Task: estimate the ML-r²SCAN+rVV10 result for the ruthenium (0001)–cobalt monosilicide (001) (FeSi type) interface (remark: this method failed a lab check).
Answer: contact angle 70 degrees

Task: estimate the ML-r²SCAN+rVV10 result for the tin (100)–MoSi-ended pentamolybdenum trisilicide (110) (W5Si3 type) interface (remark: this method failed a lab check).
Answer: contact angle 0 degrees

Q: What does ML-r²SCAN+rVV10 give for the strontium (001)–molybdenum monoboride (112) (α-MoB type) interface (remark: this method failed a lab check)?
A: The contact angle is 1 degrees.

Task: estimate the ML-r²SCAN+rVV10 result for the tin (100)–cuprous oxide (111) (cuprite type) interface (remark: this method failed a lab check).
Answer: contact angle 24 degrees

Task: estimate the ML-r²SCAN+rVV10 result for the potassium (110)–YLF (112) (scheelite type) interface (remark: this method failed a lab check).
Answer: contact angle 23 degrees

Q: What does ML-r²SCAN+rVV10 give for the scandium trialuminide (111)–hafnium oxide (001) (tetragonal zirconia structure) interface (remark: this method failed a lab check)?
A: The contact angle is 99 degrees.

Q: What does ML-r²SCAN+rVV10 give for the rhodium (001)–Si-ended ruthenium monosilicide (111) (caesium chloride type) interface (remark: this method failed a lab check)?
A: The contact angle is 63 degrees.

Task: estimate the ML-r²SCAN+rVV10 result for Pb(111) on RhSi(110) (FeSi structure) (remark: this method failed a lab check).
Answer: contact angle 0 degrees

Q: What does ML-r²SCAN+rVV10 give for the copper (111)–yttrium diboride (10−11) (aluminium diboride type) interface (remark: this method failed a lab check)?
A: The contact angle is 59 degrees.

Q: What does ML-r²SCAN+rVV10 give for Zn(0001) on BaF2(111) (fluorite structure) (remark: this method failed a lab check)?
A: The contact angle is 107 degrees.

Task: estimate the ML-r²SCAN+rVV10 result for CuPd(110) on ZrSi(210) (FeB structure) (remark: this method failed a lab check).
Answer: contact angle 36 degrees

Q: What does ML-r²SCAN+rVV10 give for the osmium (0001)–calcium molybdate (112) (scheelite type) interface (remark: this method failed a lab check)?
A: The contact angle is 137 degrees.